According to ML-r2SCAN, Bi3Ga on amorphous ZrO2 (remark: a learned potential made the glass) has an unrelaxed work of adhesion of 0.37 J/m2.
According to ML-r2SCAN, orthorhombic BaHfCuAs3 (space group No. 63) has an enthalpy of formation of -0.92 eV per atom.
At the ML-r²SCAN+rVV10 level, Ni in dilute solid solution in rhombohedral Bi (bismuth) (space group No. 166) shows a dissolution energy from the elemental solute of 1.80 eV.
At the ML model of a dielectric-dependent hybrid with spin–orbit coupling level, Sr0.5Pb0.5Sn0.75Ti0.25O3/Sr0.5Pb0.5HfO3 on PbZr0.5Hf0.5O3(001) (remark: this method failed a lab check) shows a VBO (first layer relative to the second layer) of -0.24 eV.
At the ML-HSE06 level, hexagonal Te2O(11-20) (space group No. 186) (from the bulk band edges) shows a VBM depth below vacuum of 5.24 eV.
At the ML-r²SCAN+D3 level, a-Ga–Si–As–Sb (8 at.% Ga, 12 at.% Si, 42 at.% As and 38 at.% Sb) (remark: a learned potential made the glass) shows a formation energy E_f of -0.07 eV per atom.
According to ML-r²SCAN+rVV10, a-Ge–Se–S (6 at.% Ge, 48 at.% Se and 46 at.% S) (remark: a learned potential made the glass) has a ΔEf of 0.06 eV per atom.
According to ML-r2SCAN, hexagonal La2RhSe3 (space group No. 194) has an estimated band-gap energy of 0.00 eV.